Compound; Method; Remark; Electron barrier height [eV]
GaN covered by Lu0.5Sr0.5O0.76N0.33; ML-r²SCAN with hybrid band edges; "a learned potential made the glass; this method failed a lab check"; 0.6
amorphous Si0.9Sc0.1O1.95 on AlGaAs2; ML-r²SCAN with hybrid band edges; "a learned potential made the glass; this method failed a lab check"; 2.9
amorphous Al0.6Si0.4O1.7 on monolayer WS2; ML-r²SCAN with hybrid band edges; "a learned potential made the glass; this method failed a lab check"; 2.1
InGaSb2 covered by HfxZr1−xO2 (x = 0.8); ML-r²SCAN with hybrid band edges; "a learned potential made the glass; this method failed a lab check"; 2.8
GaAs covered by Zr0.8Al0.2O1.9; ML-r²SCAN with hybrid band edges; "a learned potential made the glass; this method failed a lab check"; 1.7
amorphous Ti0.6Ga0.4O1.8 on Ge; ML-r²SCAN with hybrid band edges; "a learned potential made the glass; this method failed a lab check"; 1.4
4H-SiC covered by B0.7Zn0.3O1.35; ML-r²SCAN with hybrid band edges; "a learned potential made the glass; this method failed a lab check"; 1.4
amorphous La0.6Be0.4O1.3 on GaN; ML-r²SCAN with hybrid band edges; "a learned potential made the glass; this method failed a lab check"; 1.9
amorphous Nb2O5 on 4H-SiC; ML-r²SCAN with hybrid band edges; "a learned potential made the glass; this method failed a lab check"; -0.2
GaN covered by Ta0.6Ti0.4O2.3; ML-r²SCAN with hybrid band edges; "a learned potential made the glass; this method failed a lab check"; 1.0
amorphous Hf0.7Sr0.3O1.7 on GaSb; ML-r²SCAN with hybrid band edges; "a learned potential made the glass; this method failed a lab check"; 2.4
amorphous NbYO4 on 4H-SiC; ML-r²SCAN with hybrid band edges; "a learned potential made the glass; this method failed a lab check"; -0.3
GaN covered by AlO1.29P0.14; ML-r²SCAN with hybrid band edges; "a learned potential made the glass; this method failed a lab check"; 2.8
amorphous Si0.6Ti0.4O1.71N0.19 on Si3Ge; ML-r²SCAN with hybrid band edges; "a learned potential made the glass; this method failed a lab check"; 1.2
amorphous Ge0.5Sc0.5O1.27N0.32 on GaN; ML-r²SCAN with hybrid band edges; "a learned potential made the glass; this method failed a lab check"; 1.3
Si covered by Si0.9B0.1O0.43N1.01; ML-r²SCAN with hybrid band edges; "a learned potential made the glass; this method failed a lab check"; 2.2
amorphous Ca0.7Si0.3O1.3 on GaN; ML-r²SCAN with hybrid band edges; "a learned potential made the glass; this method failed a lab check"; 2.1
InAlAs2 covered by BaxMg1−xO (x = 0.7); ML-r²SCAN with hybrid band edges; "a learned potential made the glass; this method failed a lab check"; 1.3
GaN covered by Zr0.9Si0.1O1.22N0.52; ML-r²SCAN with hybrid band edges; "a learned potential made the glass; this method failed a lab check"; 0.8
1L WS2 covered by Ti0.9Ba0.1O1.63N0.18; ML-r²SCAN with hybrid band edges; "a learned potential made the glass; this method failed a lab check"; 0.5
4H-SiC covered by P2Hf2O9; ML-r²SCAN with hybrid band edges; "a learned potential made the glass; this method failed a lab check"; 2.6
GaN covered by Ba0.7Ga0.3O1.15; ML-r²SCAN with hybrid band edges; "a learned potential made the glass; this method failed a lab check"; 1.1
amorphous Sn0.7Si0.3O2 on monolayer WSe2; ML-r²SCAN with hybrid band edges; "a learned potential made the glass; this method failed a lab check"; -1.4
amorphous Ti0.6Al0.4O1.31N0.33 on GaN; ML-r²SCAN with hybrid band edges; "a learned potential made the glass; this method failed a lab check"; 0.7
amorphous La0.8Hf0.2O0.97N0.42 on 4H-SiC; ML-r²SCAN with hybrid band edges; "a learned potential made the glass; this method failed a lab check"; -0.1
Si3Ge covered by Ga0.7La0.3O1.5; ML-r²SCAN with hybrid band edges; "a learned potential made the glass; this method failed a lab check"; 0.7
4H-SiC covered by TaPo2.14N0.24; ML-r²SCAN with hybrid band edges; "a learned potential made the glass; this method failed a lab check"; 0.3
4H-SiC covered by Ba0.8Y0.2O1.1; ML-r²SCAN with hybrid band edges; "a learned potential made the glass; this method failed a lab check"; -0.5
4H-SiC covered by TaO2.14Sb0.24; ML-r²SCAN with hybrid band edges; "a learned potential made the glass; this method failed a lab check"; 0.2
SiGe covered by Al0.7Zr0.3O1.2N0.3; ML-r²SCAN with hybrid band edges; "a learned potential made the glass; this method failed a lab check"; 1.6
amorphous Al0.7P0.3O1.31N0.33 on SiGe; ML-r²SCAN with hybrid band edges; "a learned potential made the glass; this method failed a lab check"; 2.6
amorphous Be0.8Si0.2O1.2 on Si; ML-r²SCAN with hybrid band edges; "a learned potential made the glass; this method failed a lab check"; 2.6